Zn6AsP2Br3 (space group P-1, triclinic) (temperature: 300) was studied in ML-r2SCAN+rVV10, where its mean lattice thermal conductivity with one isotope of each element at 300 K by the Boltzmann equation in r2SCAN equals 0.77 W/(m K). Within ML-r2SCAN+U, Mg3Co2NiF12 (space group P31m, trigonal) is found to have an estimated band gap of 3.94 eV. F-43m GaAs(110) on P63mc GaN(10-10) was studied in ML-r2SCAN+rVV10 with HSE06 band edges, where its valence offset (film less substrate) equals 1.59 eV. Within ML-r2SCAN+rVV10, Bi2OS2(001) [P4/nmm] on an AlInAs2(001) [P-4m2] [zincblende (100)] substrate (remark: this method failed a lab check) is found to have a work of separation of 0.56 J/m². Within ML-r2SCAN+rVV10, non-crystalline 39.3MgO-15.6La2O3-26.6SiO2-18.5GeO2 (mol%) (remark: a learned potential made the glass) is found to have a Young's modulus of 89 GPa. Ag3PS4(100) [Pmn2_1] on a BN(0001) [P6_3/mmc] substrate was studied in ML-r2SCAN+rVV10 (remark: this method failed a lab check), where its work of separation equals 0.31 J/m². Within an ML model of a dielectric-dependent hybrid with spin–orbit coupling, a BaxSr1−xTiO3 (x = 0.5)/CaSnO3 heterostructure, coherently strained to (001)-oriented SrTiO3 (remark: this method failed a lab check) is found to have an electron barrier from the first layer into the second of 0.77 eV. BaSrAuP (space group C222_1, orthorhombic) was studied in ML-HSE06 hybrid DFT, where its electronic permittivity equals 12.8.